Output of a DFT surrogate for possibly hypothetical materials:

ML-DFT-PBEsol predicts that trigonal Hf15Bi6CsN12 (P-31m, trigonal) has a predicted electronic band gap of 0.00 eV.
ML-DFT-r2SCAN predicts that MnCoFeGe2 (P3m1) has a predicted electronic band gap of 0.00 eV.
ML-DFT-r2SCAN gives triclinic Co4FeZn2V10 (P-1, triclinic) a predicted electronic band gap of 0.00 eV.
ML-r²SCAN+rVV10 predicts that monoclinic C8H2O4Br4 (C2/m, monoclinic) has a predicted electronic band gap of 2.88 eV.